Estimated by a model fitted to DFT

| compound | method | remark | result |
|---|---|---|---|
| P6/mmm MgB2(10-11) on Pn-3m Cu2O(110) | estimated r2SCAN+rVV10 | this method failed a lab check: work of separation | separation work 1.9 J/m^2 |
| Ti (0001) on top of SnO2 (100) (rutile type) | estimated r2SCAN+rVV10 | this method failed a lab check: a work of adhesion's change between two substrates | ideal work of separation (W_sep) 6.4 J/m^2 |
| Pm-3m ScRh3(111) on Amm2 BaTiO3(100) | estimated r2SCAN+rVV10 | this method failed a lab check: work of separation | separation work 2 J/m^2 |
| Ta3S2 (010)/AlP (110) interface | estimated r2SCAN+rVV10 | this method failed a lab check: work of separation | separation work 0.3 J/m^2 |